Mg2GeO4 [P-3m1], (0001) surface plane, from the bulk band edges
functional: ML-HSE06
IP: 6.01 eV

Ga2SiTe3 [P-1], (01-1) surface plane, from the bulk band edges
functional: ML-r2SCAN+rVV10
IP: 4.92 eV

MgSrO2 [P4/mmm], (001) surface plane, from the bulk band edges
functional: ML-r2SCAN
IP: 3.16 eV

Sr2ZnF6 [I4/mmm], (312) surface, from the bulk band edges
functional: ML-HSE06
IP: 8.61 eV

NbBO4 [I41/amd], (100) surface, from the bulk band edges
functional: ML-HSE06
IP: 8.82 eV

VRb2Te2S [P-1], (010) surface plane, from the bulk band edges
functional: ML-HSE06
IP: 4.15 eV

CaAlO4B [Ccc2], (110) surface plane, from the bulk band edges
functional: ML-HSE06
IP: 7.16 eV

Cs2AgAsCl6 [Fm-3m], (100) surface, from the bulk band edges
functional: ML-HSE06
IP: 4.86 eV

Rh3Cu3Cr4Ba11O26 [P-6m2], (0001) surface plane, from the bulk band edges
functional: ML-r2SCAN
IP: 2.95 eV

Al15Li3Na2Ge5Sb10 [C2], (100) surface plane, from the bulk band edges
functional: ML-r2SCAN+rVV10
IP: 4.40 eV

PdKSe [P21/c], (001) surface plane, from the bulk band edges
functional: ML-HSE06
IP: 3.31 eV

LaIn3S6 [P21/m], (10-1) surface plane, from the bulk band edges
functional: ML-r2SCAN+rVV10
IP: 6.36 eV